Every entry in this file is a machine-learned estimate of what the listed functional would return, not a calculated or measured result. Some random noise has been added.

Result for the Co(0001)/Al-ended Ti2AlN(0001) (211 MAX structure) interface with Ti at an areal density of 2.9 nm^-2 (remark: this method has passed no lab check, and failed one on pairs that react), surrogate r2SCAN+rVV10 level, relaxed separation work (lower of the values for leaving the impurity on the film or on the substrate): about 3.1 J/m².
Evaluating the relaxed separation work for the interface between Pd(001) and Al2O3(11-20) (corundum structure) containing C at a coverage of 1/3 ML (remark: this method failed a lab check: a work of adhesion's change between two substrates) with surrogate r2SCAN+rVV10 gives about 0.84 J/m2.
Result for the TiAl(101)/HfO2(001) (tetragonal zirconia structure) boundary decorated with 5.2e14 atoms/cm² of Mn (remark: not checked against measurements), surrogate r2SCAN level, relaxed work of adhesion: about 1.6 J/m2.
Checked the surrogate r2SCAN+rVV10 separation energy per unit area (after relaxation, impurity kept on the side that minimizes the energy) for Ag(111)/TiN(001) (rock salt structure) with 1/2 ML of C between film and substrate (remark: this method has passed no lab check, and failed one on pairs that react) and got 1.6 J/m2.
The value we adopt for the surrogate r2SCAN bulk-to-interface segregation energy of one As atom in place of a host Si atom where WC meets Si(001) (remark: an idealized interface) is -0.4 eV.
For an interface holding 3.4 atoms/nm² of S between Ir(111) and CaSnO3(001) (orthorhombic perovskite structure) (remark: not checked against measurements), the relaxed work of adhesion expected from surrogate r2SCAN is about 0.1 J/m2.
Surrogate HSE06 puts the binding energy for one Ti atom in an interstitial position and an interstitial Pt atom in adjacent positions in the HfZrO4 (Pc) lattice (remark: all defects neutral) at about 1.20 eV.
Note on one Sb atom in place of a host O atom in the first coordination shell of an interstitial Co atom in MgO: pair stabilization energy (energy saved by combining two neutral defects into a neutral complex) with surrogate HSE06 is 5.9 eV.
[surrogate HSE06] The neutral-pair binding energy (positive when the pair is more stable than its separate neutral parts) for silicon containing Zn on a host lattice site and the Zr-on-Si substitution as nearest neighbours is 1.15 eV.
